Surrogate-model predictions

P63/mmc Zr(10-10) on I41/amd TiO2(101) / ML-estimated r²SCAN+rVV10 (remark: this method failed a lab check: work of separation) / ideal work of separation: 2.9 J m⁻²
Co₂Si(100)/CoSi₂(110) interface / ML-estimated r²SCAN+rVV10 / ideal work of separation: 4.4 J m⁻²
TiSe(101̄0)/Pt₂Ge(101̄1) interface / ML-estimated r²SCAN+rVV10 / ideal work of separation: 2.1 J m⁻²
TaB₂(0001)/Ti₂O₃(0001) interface / ML-estimated r²SCAN+rVV10 / ideal work of separation: 3.4 J m⁻²
TiN(100)/LiBr(100) interface / ML-estimated r²SCAN+rVV10 (remark: this method failed a lab check: work of separation) / ideal work of separation: 0.4 J m⁻²
Pnma Ni2Si(100) on Cmc21 K2S3(010) / ML-estimated r²SCAN+rVV10 (remark: this method failed a lab check: work of separation) / ideal work of separation: 1.9 J m⁻²
PbF₂(111)/ThS₂(001) interface / ML-estimated r²SCAN+rVV10 / ideal work of separation: 1.1 J m⁻²
KMgH₃(110)/CuScO₂(112̄0) interface / ML-estimated r²SCAN+rVV10 / ideal work of separation: 1.2 J m⁻²
I41md TaAs(001) on Fd-3m Si(100) / ML-estimated r²SCAN+rVV10 (remark: this method failed a lab check: work of separation) / ideal work of separation: 3.6 J m⁻²
RhSi(110)/LaPt₂(110) interface / ML-estimated r²SCAN+rVV10 / ideal work of separation: 3.1 J m⁻²
TiAl(110)/Sc₅Si₃(101̄0) interface / ML-estimated r²SCAN+rVV10 / ideal work of separation: 2.8 J m⁻²
CsICl₂(101̄1)/La₂O₂S(011̄1) interface / ML-estimated r²SCAN+rVV10 / ideal work of separation: 0.7 J m⁻²
Pm-3m CuAu3(111) on P63/mmc MoS2(0001) / ML-estimated r²SCAN+rVV10 (remark: this method failed a lab check: work of separation) / ideal work of separation: 0.6 J m⁻²
InF₃(101̄4)/Y₂O₃(110) interface / ML-estimated r²SCAN+rVV10 / ideal work of separation: 2.4 J m⁻²
La(001)/CeO₂(110) stack / ML-estimated r²SCAN+rVV10 (remark: this method failed a lab check: a work of adhesion's change between two substrates) / ideal work of separation: 2.3 J m⁻²
ZrSi₂(021)/IrGe(001) interface / ML-estimated r²SCAN+rVV10 / ideal work of separation: 3 J m⁻²